Estimates, from a fitted model

For each compound: ML-estimated band gap [electron volts]; ML-estimated modulus of rigidity [GPa]; ML-estimated bulk modulus K [GPa]; ML-estimated volume per atom [Å³ per atom]; ML-estimated formation enthalpy [eV/at.]
Li₄EuP₂ = 1.27, 33.0, 37.5, 18.05, -0.98
SeNCl (No. 166) = 3.21, 6.7, 12.1, 23.5, 0.18
Rb₉Bi₁₃Se₂₄ = 0.81, 17.5, 33.2, 31.9, -0.69
NiWS₄ = 0.82, 34.3, 54, 17.47, -0.56
ZnZrO0.1Se2.9 = 1.29, 22.1, 43.0, 23.9, -1.28
BaAg₂MoS₄ = 1.70, 15.6, 38.5, 23.9, -0.92
EuCl₁.₅Br₀.₅ = 3.47, 17.2, 38.5, 26.3, -2.70
CuAl₀.₇₅Cr₀.₂₅O₂ = 3.30, 77, 176, 10.45, -2.21
Sb1.2Nb0.8O3 = 2.18, 35.1, 57, 15.03, -2.04
CaCoSO = 1.68, 32.8, 70, 16.84, -1.85
CdAs₄ = 0.71, 21.9, 49.1, 24.0, -0.04
Zr₅HfY₃Ag₃Se₁₈ = 1.00, 24.6, 56, 24.6, -1.46
CsZnIO₃ (No. 14) = 3.87, 12.6, 27.1, 22.2, -1.34
Cs3Rb3Bi4Cl18 = 3.19, 7.2, 13.3, 32.7, -1.59
Zn₃AsP = 0.98, 35.1, 68, 19.07, -0.32
K₄CaW₃O₁₂ = 4.62, 21.6, 42.2, 16.83, -2.47